# Learned estimates of DFT results for known or invented materials (not first-principles results)

With ML-r2SCAN with HSE06 band edges, we obtain for Ta5B6 on 4H-SiC(0001) (remark: this method failed a lab check) an n-type barrier height of 1.06 eV.

Calculations on CaTiO₃ (100) covered by Ga (010) with ML-r2SCAN+rVV10 with HSE06 band edges yield an n-type barrier height of 0.10 eV.

Calculations on Pd₂Pt₂Au₃ (C2/m) with ML-r²SCAN yield an estimated energy gap of 0.00 eV.

With ML-r²SCAN, we obtain for largely disordered AgAl on amorphous HfSiO4 with 2 O/nm² between them (remark: a learned potential made the glass) a work of separation with slabs frozen at the interface geometry of 1.79 J m-2.

With ML-RPBE, we obtain for the (112) surface plane of CoW₂B₄ (Immm) a RPBE-calculated nitrogen adsorption energy ΔE_N* of -0.61 eV.

With ML-r2SCAN with HSE06 band edges, we obtain for the N_O defect in Mg₇SnGe₂O₁₃ (Pmmn) (at the defect's most favorable μ limit) (remark: further charges may be stable) an E_form (E_F at midgap) of 3.42 eV.

Calculations on an Ag (111)/LiPd (0001) stack, coincidence cell 3 with ML-r2SCAN+rVV10 (remark: this method failed a lab check) yield an interfacial work of separation of 2.49 J m-2.

With ML-r²SCAN, we obtain for Rb4HfO4 (P21/c) an isotopically pure average lattice thermal conductivity at 300 K (r2SCAN, BTE) of 0.77 W/m·K.

With ML-r2SCAN+rVV10 with HSE06 band edges, we obtain for Ta₂Se/ML GaSe (remark: this method failed a lab check) an n-type barrier height of 0.50 eV.

With ML-r²SCAN, we obtain for LiTaOsSi (F4̄3m) a m_h of 0.56 m0.

Calculations on crystalline ZrMoN2 on amorphous ZrO2 with ML-r²SCAN (remark: a learned potential made the glass; this method failed a lab check) yield an EWF of 3.61 eV.

Calculations on amorphous Sb14Si12Te51S23 with an ML model of a learned potential yield a density (d) of 4.59 g/cm³.